# Estimates from a network trained on simulations for real and hypothetical materials (not first-principles results)

We ran ML-r²SCAN+rVV10 with HSE06 band edges on monolayer InSe on Ag(100) (remark: this method failed a lab check) and found that its n-type barrier height is 0.12 eV.
When MoSi₂ (110)/monolayer Sb₂Te₃ is calculated with ML-r²SCAN+rVV10 with HSE06 band edges (remark: this method failed a lab check), the n-type barrier height is -0.24 eV.
We ran ML-r²SCAN+rVV10 with HSE06 band edges on VTe₂/monolayer MoSSe (Se side down) (remark: this method failed a lab check) and found that its n-type barrier height is 1.19 eV.
When RhTe₂/monolayer α-In₂Se₃ (tetrahedral In down) is calculated with ML-r²SCAN+rVV10 with HSE06 band edges (remark: this method failed a lab check), the n-type barrier height is 0.99 eV.
When Pt₃Sn (111)/monolayer PtS₂ is calculated with ML-r²SCAN+rVV10 with HSE06 band edges (remark: this method failed a lab check), the n-type barrier height is 1.05 eV.
When monolayer phosphorene on Rh(111) is calculated with ML-r²SCAN+rVV10 with HSE06 band edges (remark: this method failed a lab check), the n-type barrier height is 0.48 eV.
We ran ML-r²SCAN+rVV10 with HSE06 band edges on monolayer BiOCl on PdTe2 (remark: this method failed a lab check) and found that its n-type barrier height is 0.11 eV.
When PtTe₂/monolayer MoTe₂ is calculated with ML-r²SCAN+rVV10 with HSE06 band edges (remark: this method failed a lab check), the n-type barrier height is 0.62 eV.
When Ag (100)/monolayer Sb₂Te₃ is calculated with ML-r²SCAN+rVV10 with HSE06 band edges (remark: this method failed a lab check), the n-type barrier height is -0.30 eV.
We ran ML-r²SCAN+rVV10 with HSE06 band edges on Ti (0001)/monolayer Bi₂Te₃ (remark: this method failed a lab check) and found that its n-type barrier height is -0.61 eV.
When Sn (101)/monolayer BiOBr is calculated with ML-r²SCAN+rVV10 with HSE06 band edges (remark: this method failed a lab check), the n-type barrier height is -0.35 eV.
When PdTe₂/monolayer InSe is calculated with ML-r²SCAN+rVV10 with HSE06 band edges (remark: this method failed a lab check), the n-type barrier height is 0.66 eV.
We ran ML-r²SCAN+rVV10 with HSE06 band edges on HfSiS/monolayer ZrNCl (remark: this method failed a lab check) and found that its n-type barrier height is 0.30 eV.
When monolayer SnS on Zn(0001) is calculated with ML-r²SCAN+rVV10 with HSE06 band edges (remark: this method failed a lab check), the n-type barrier height is 0.89 eV.
When As (011̄2)/monolayer GeSe is calculated with ML-r²SCAN+rVV10 with HSE06 band edges (remark: this method failed a lab check), the n-type barrier height is 1.17 eV.
We ran ML-r²SCAN+rVV10 with HSE06 band edges on Cr (100)/monolayer HfS₂ (remark: this method failed a lab check) and found that its n-type barrier height is 0.59 eV.